Predictions of a model fitted to DFT for materials that may not exist.

With ML-r²SCAN, we obtain for Ba₄Al₂Te₂S₅ [No. 127] an energy of formation of -1.9 eV/atom.
With ML-r²SCAN, we obtain for TeSe₃ [No. 62] (temperature: 300 K) an isotopically pure lattice thermal conductivity of 1.1 W/(m K).
Calculations on Sr₃ZrSe₅ [No. 15] with ML-r2SCAN+D4 yield a predicted band gap of 1.4 eV.
With ML-r2SCAN+rVV10, we obtain for Zn(0001) on Sr-terminated SrZrO₃(010) (remark: this method failed a lab check) a work of separation of 0.8 J/m².
Calculations on a neutral Hf vacancy defect (VHf) in HfN [No. 225] (μ_Hf at the Hf-rich limit) with ML-r²SCAN yield a defect formation energy of 1.6 eV.
Calculations on Si0.71875Ge0.28125/GaAs on In0.3125Ga0.6875As(001) with ML-HSE06 + spin-orbit coupling (remark: this method failed a lab check) yield a hole barrier from the first layer into the second of 0.1 eV.
With ML-r2SCAN+U+rVV10, we obtain for Rb₂Li₂CoO₄ [No. 2] a shear modulus of 22 GPa.
With ML-r²SCAN, we obtain for the CrPb(101̄0) surface [No. 191] a work function of 4.1 eV.